# ML estimates for known or invented materials (not first-principles results)

When Gd7NdO12 (space group I212121, No. 24) is calculated with ML-r2SCAN, the phonon free energy at 100 K is 51 meV per atom.

When Na2Y2O(LaO3)2 (space group P21/c, No. 14) is calculated with ML-r²SCAN shifted to the HSE06 gap, the Abbe number is 40.

We ran ML-r2SCAN on LaCrCo6 (space group P4/mmm, No. 123) and found that its interband imaginary permittivity ε″ at 3 eV is 17.

When Pd2CuTe2 (space group Ibam, No. 72) is calculated with ML-r2SCAN, the interband imaginary permittivity ε″ at 1 eV is 35.